Predictions of a model fitted to DFT (not simulated directly)

interface of CdₓZn₁₋ₓO (x = 0.125) with GaN (substrate: GaN(0001)) | ML-HSE06 + spin-orbit coupling (remark: this method failed a lab check) | conduction band offset (GaN relative to Cd₀.₁₂₅Zn₀.₈₇₅O) 0.68 eV